Estimates, from a fitted model

ML-estimated volume modulus [gigapascals]:
Y0.992La0.008As0.994Sb0.006Se4: 37.9
BaLaFeNi0.2Cu0.8O5.49: 117
Li0.75Rh0.25: 42.1
Ba2MgCu2(BiO4)2: 71
Mg(SbCl6)2: 10.3
TbRh3C2: 210
Ho4CuZn: 54
PrErBr6: 25.7
Cr5GeS5: 66
Rb4LiF5: 30.2
Eu2MnSb2: 37.4
V2.8Si1.2: 186
cubic NaOs4Sb12 (Im-3): 105
Gd3Ga2Ni4: 87
Bi4Te3Br3Cl3: 24.8
Rb3Bi0.7As0.3: 12.6
BaY2Te3O10: 53
Cd0.79Ca0.21O: 137
V2Er3Pt8: 180
TbTiV2AsO11: 104
TaSi: 217
PrH2CN3: 63
Pr5Ga11Ir6: 114
Ge2SO: 32.5
GeTeO4: 40.0
CuRbVO4: 48.1
H2O0.92S0.08: 18.6
Mn2S3O8: 40.6
Na5La3S2O11: 64
tetragonal FeSbO2F (I4/mmm): 69
Ge9.64Sb2.36Ru4: 126
CsCSN0.95As0.05: 12.7